Estimates, from a fitted model

For each compound: ML-estimated Debye temperature [kelvins]; ML-estimated volume modulus [GPa]
RbCdAs | 192 29
Si3NiAu | 356 140
YCo3.1Cu0.9B | 432 160
ScAsLu | 301 90
Re0.92Ru0.08 | 414 370
Mn4CoBi2 | 209 57
CuSnPd0.5Ag1.5 (Pmmm, orthorhombic) | 221 100
CaSb2S4 | 226 31
GaTa3 | 243 210
Ti2Na2O5 | 525 90
Tb1.96Cu0.04GeC | 323 100
SrGa0.3Al0.7Ge | 278 50
Sr2YCu4Sn8 | 254 66
TaNb8 (I4/mmm, tetragonal) | 260 170
Ta2PbC | 244 170
Nb0.19Mo0.81B2 (P6/mmm, hexagonal) | 746 280
RhTiZr | 253 150
Fe0.06Ni0.94 | 463 190
Pb1.74Bi0.26Pd | 157 75
Ir2Cd2O7 | 407 200
BaMg4Cu2Si2O11 | 530 110
SbTeIr | 299 140
Sr2W0.49CuTe0.51O6 | 394 130
Sm3Cu3Sb4 | 283 79
CuSe3 | 217 39
CrTa2Se4 | 237 90
V3Nd2Ce3P11 | 345 100
Re2Te8Ru4 | 179 56
TaPtCa | 220 120
Sn12Fe4La (Im-3, cubic) | 273 80
Mg3Mn3InSi3Ir3 | 332 140
PdCr3N | 428 190